| Formula | Method | Remark | Electron barrier [eV] |
|---|---|---|---|
| Si(110) contacted by Pt2Sn3, with interfacial S | ML-r2SCAN with HSE06 band edges | this method failed a lab check | 0.52 |
| ScRe2 on Ge(110) | ML-r2SCAN with HSE06 band edges | this method failed a lab check | 0.45 |
| O-terminated diamond(111) contacted by Lu3Si5 | ML-r2SCAN with HSE06 band edges | this method failed a lab check | 3.43 |
| Mo3P on 6H-SiC(000-1) | ML-r2SCAN with HSE06 band edges | this method failed a lab check | 1.18 |